Properties predicted by machine learning for known or invented materials (not simulated directly).

[ML-r²SCAN+rVV10] Rb₂NaYSb₂ [#2]: energy of formation = -0.8 eV per atom
[ML-r²SCAN] Sc₂Pt₃Si [#194], (101̄2)-oriented surface: work function = 3.6 eV
[ML-r²SCAN+rVV10 with HSE06 band edges] MoSe₂ (molybdenum diselenide) [#194], Re_Mo defect, at the defect's most favorable μ limit (remark: further charges may be stable): formation energy with Fermi level in mid gap = 0.6 eV
[ML-r²SCAN] Ta₃V₂Ga [#123]: shear modulus = 67 GPa